Properties predicted by machine learning for real and hypothetical materials (not calculations):

With ML-r2SCAN+rVV10, we obtain for amorphous Ge58Si10Sb6S26 (remark: a learned potential made the glass) a formation energy of 0.0 eV/atom.
With ML-r2SCAN+rVV10, we obtain for amorphous InAsTe (atomic ratio In:As:Te = 12:67:21) (remark: a learned potential made the glass) a formation energy of 0.0 eV/atom.